# Approximate values from a learned model for materials that may not exist (not calculations)

Task: estimate the ML-r2SCAN shifted to the HSE06 gap result for V3Ca2CsO10 (P4/mmm).
Answer: estimated absorption onset relative to the band gap 0.457 eV

Task: estimate the ML-DFT-r2SCAN result for Ca2La9Ga4Ni3Ge9 (Cm).
Answer: R at λ = 633 nm 48.4 %

Task: estimate the ML-r2SCAN+U result for NiMnTi(PO4)3 (Cc).
Answer: bulk modulus 139 GPa

Task: estimate the ML-r2SCAN+U+rVV10 result for VCoKCl6 (P312).
Answer: hole effective mass in the ab plane 8.4 mₑ

Q: What does ML-DFT-r2SCAN give for VBaP (I4/mmm)?
A: The minimum plasma frequency is 0.80 eV.

Task: estimate the ML-r2SCAN+rVV10 result for Au(111) on a S-terminated 211 MAX-type Ti2SC(0001) substrate (remark: this method failed a lab check).
Answer: work of adhesion (lesser of the work of separation and twice the metal surface energy) 1.26 J m-2

Q: What does ML-DFT-r2SCAN give for Sr3Zn5Ga2Sb2 (Pnma)?
A: The R at λ = 650 nm is 52.3 %.

Task: estimate the ML-DFT-r2SCAN result for CoFe3Sb4 (P-3m1).
Answer: net magnetization 0.001 μ_B/atom